Surrogate-model predictions

Compound & Method & Remark & Interfacial work of separation [J m-2] \\
\hline
CaCd$_{2}$Sb$_{2}$(10-11) [P-3m1]/Bi$_{2}$O$_{2}$Te(112) [I4/mmm] interface & surrogate r2SCAN+rVV10 & - & 0.71 \\
PdCoO$_{2}$(01-12) [R-3m]/RbO(011) [Immm] interface & surrogate r2SCAN+rVV10 & this method failed a lab check: work of separation & 0.53 \\
Mg(0001) [P6$_{3}$/mmc]/K$_{3}$AuO(110) [Pm-3m] interface & surrogate r2SCAN+rVV10 & this method failed a lab check: work of separation & 0.26 \\
Au(110) [Fm-3m]/Ti$_{2}$O(01-11) [P-3m1] interface & surrogate r2SCAN+rVV10 & - & 3.1 \\
Nb$_{5}$Si$_{3}$(100) [I4/mcm]/LiI(111) [Fm-3m] interface & surrogate r2SCAN+rVV10 & this method failed a lab check: work of separation & 0.87 \\
Sn(110) [I4$_{1}$/amd]/RbTbSe$_{2}$(11-20) [R-3m] interface & surrogate r2SCAN+rVV10 & this method failed a lab check: work of separation & 0.57 \\
Nb$_{3}$Se$_{4}$(11-20) [P6$_{3}$/m]/KCuO$_{2}$(010) [Cmcm] interface & surrogate r2SCAN+rVV10 & this method failed a lab check: work of separation & 0.25 \\
SrZrO$_{3}$(110) [Pm-3m]/ScAlN$_{2}$(010) [Pmc2$_{1}$] [wurtzite (10-10)] interface & surrogate r2SCAN+rVV10 & - & 1.94 \\
Mo$_{5}$Ge$_{3}$(110) [I4/mcm]/Rh$_{2}$P(110) [Fm-3m] interface & surrogate r2SCAN+rVV10 & - & 3.22 \\
Ni$_{2}$B(110) [I4/mcm]/CdSnAs$_{2}$(110) [I-42d] interface & surrogate r2SCAN+rVV10 & this method failed a lab check: work of separation & 2.73 \\
YRh$_{2}$(110) [Fd-3m]/NiSi$_{2}$(110) [Fm-3m] interface & surrogate r2SCAN+rVV10 & - & 3.63 \\
P63/mmc Tc(10-11) on P63/mmc MoSe2(0001) & surrogate r2SCAN+rVV10 & this method failed a lab check: work of separation & 1.59 \\
P-6m2 ZrTe(10-10) on Pnma PdSi(101) & surrogate r2SCAN+rVV10 & - & 0.89 \\
HgCdO$_{2}$(11-1) [C2/m]/MnO$_{2}$(101) [P4$_{2}$/mnm] interface & surrogate r2SCAN+rVV10 & - & 1.27 \\
Fm-3m TaN(100) on Cmcm HfSi2(010) & surrogate r2SCAN+rVV10 & - & 2.7 \\
BaTiO$_{3}$(100) [P4mm]/Cu$_{2}$HgSiTe$_{4}$(001) [I-42m] interface & surrogate r2SCAN+rVV10 & - & 0.8 \\
Pd(111) [Fm-3m]/MgTe$_{2}$(100) [Pa-3] interface & surrogate r2SCAN+rVV10 & this method failed a lab check: work of separation & 1.87 \\
Fm-3m PrN(100) on Fm-3m RbI(100) & surrogate r2SCAN+rVV10 & - & 0.34 \\
Ru(0001) [P6$_{3}$/mmc]/MgS(100) [Fm-3m] interface & surrogate r2SCAN+rVV10 & this method failed a lab check: work of separation & 1.5 \\
film of Cu(111) on zircon-structured ScPO$_{4}$(100) & surrogate r2SCAN+rVV10 & this method failed a lab check: a work of adhesion's change between two substrates & 0.66 \\
VN(100) [Fm-3m]/TeO$_{2}$(101) [P4$_{1}$2$_{1}$2] interface & surrogate r2SCAN+rVV10 & this method failed a lab check: work of separation & 0.8 \\
NiMnSb(110) [F-43m]/Al$_{2}$O$_{3}$(0001) [R-3c] interface & surrogate r2SCAN+rVV10 & this method failed a lab check: work of separation & 1.3 \\
NbSe$_{3}$(001) [P2$_{1}$/m]/MoS$_{2}$(0001) [R3m] interface & surrogate r2SCAN+rVV10 & this method failed a lab check: work of separation & 0.32 \\
GaN(10-10) [P6$_{3}$mc]/4H SiC(0001)B interface & surrogate r2SCAN+rVV10 & - & 3.09 \\